Machine-learning estimates, not calculations

[ML-predicted r2SCAN+rVV10] Fm-3m Ir2P(100) on R-3m NaYS2(0001) (remark: this method failed a lab check: work of separation): work of separation per unit area = 0.5 J m-2
[ML-predicted r2SCAN+rVV10] Pd₅B₂(100) on top of Cu₃Al(001): work of separation per unit area = 3.2 J m-2
[ML-predicted r2SCAN+rVV10] hexagonal cadmium sulfide (112̄0) on top of potassium chloride (100): work of separation per unit area = 0.2 J m-2
[ML-predicted r2SCAN+rVV10] V(110) on RuO2(110) (rutile structure) (remark: this method has passed no lab check, and failed one on pairs that react): interface separation energy = 5.9 J m-2
[ML-predicted r2SCAN+rVV10] NaInSe₂(101̄4) on top of strontium stannate (010): work of separation per unit area = 1.3 J m-2
[ML-predicted r2SCAN+rVV10] Fm-3m RbCl(100) on P21/c La2SiO5(100): work of separation per unit area = 0.6 J m-2
[ML-predicted r2SCAN+rVV10] vanadium aluminum carbide (0001) on top of lanthanum fluoride selenide (0001) (remark: this method failed a lab check: work of separation): work of separation per unit area = 1.3 J m-2
[ML-predicted r2SCAN+rVV10] trinickel silicide (100) on top of molybdenum digermanide (100): work of separation per unit area = 4.1 J m-2
[ML-predicted r2SCAN+rVV10] Pbcn W2C(010) on P42/mnm MoO2(100): work of separation per unit area = 3.5 J m-2
[ML-predicted r2SCAN+rVV10] Ti₅Se₄(110) on top of tin(110): work of separation per unit area = 0.9 J m-2
[ML-predicted r2SCAN+rVV10] I4/mmm SrO2(001) on P-421m BaTe3(001): work of separation per unit area = 0.2 J m-2
[ML-predicted r2SCAN+rVV10] Zr₅Al₃C(101̄0) on top of YGe₃(010): work of separation per unit area = 3.4 J m-2
[ML-predicted r2SCAN+rVV10] nickel(001) coating on N-terminated tantalum nitride (101̄2) (tungsten carbide structure) (remark: this method has passed no lab check, and failed one on pairs that react): interface separation energy = 3.1 J m-2
[ML-predicted r2SCAN+rVV10] monoclinic bismuth vanadate (010) on top of AgYTe₂(001): work of separation per unit area = 0.9 J m-2
[ML-predicted r2SCAN+rVV10] lithium(100) on top of TiRu(100): work of separation per unit area = 2.6 J m-2
[ML-predicted r2SCAN+rVV10] W(110) on TaB(111) (CrB structure) (remark: this method has passed no lab check, and failed one on pairs that react): interface separation energy = 5.3 J m-2